Estimates for ideal, clean interfaces

1. film of MoB2(10-11) (R-3m) on Nb2GaC(10-10) (P6_3/mmc): ML-predicted r2SCAN+rVV10 work of separation 3.1 J/m²
2. film of Pt2B(0001) (P6_3/mmc) on NiGe(011) (Pnma): ML-predicted r2SCAN+rVV10 work of separation 2.8 J/m²